Estimates from a network trained on simulations for known or invented materials:

Crystal & Symmetry & Theory & Result \\
\hline
TiMoCN & Pmm2 & ML-r2SCAN & bulk resistivity at room temperature 28.7 μΩ·cm \\
Sc8P3S4 & C2/m & ML-r²SCAN+rVV10 & intraband plasma frequency 2.96 eV \\